Properties predicted by machine learning for real and hypothetical materials

crystal, space group, functional, plasma frequency [eV]
SrZnNiGa, "R3m, No. 160", ML-r2SCAN meta-GGA, 5.00
Y4TiAg5, "P4/mmm, No. 123", ML-r2SCAN meta-GGA, 3.82
La8Pd2Ag, "C2/m, No. 12", ML-r2SCAN meta-GGA, 2.29
MgPd5S, "I4mm, No. 107", ML-r2SCAN meta-GGA, 3.09
Ti6GaP2, "P-62m, No. 189", ML-r2SCAN meta-GGA, 2.19
Zr3RuTi3, C2/m, ML-r2SCAN meta-GGA, 2.28
Ta4FeIr, "P4/mcc, No. 124", ML-r2SCAN meta-GGA, 2.55
Sc4CoPd3, "Pmmm, No. 47", ML-r2SCAN meta-GGA, 4.80
EuHfW4N8, "P-3m1, No. 164", ML-r2SCAN meta-GGA, 1.56
Ti2Rh9Sn, "P4/mmm, No. 123", ML-r2SCAN meta-GGA, 4.51
Ni2CuIn, Pmmn, ML-r2SCAN meta-GGA, 5.75
Sr2YAlAu3F3, "Cmmm, No. 65", ML-r2SCAN meta-GGA, 3.79
Zr3CoCu, C2/m, ML-r2SCAN meta-GGA, 2.38
Rh3PtIn2Sb2, C2/m, ML-r2SCAN meta-GGA, 4.24
Hf2V2Ga, "P1, No. 1", ML-r2SCAN meta-GGA, 1.56
Y2PtCu, "Pmn2_1, No. 31", ML-r2SCAN meta-GGA, 3.45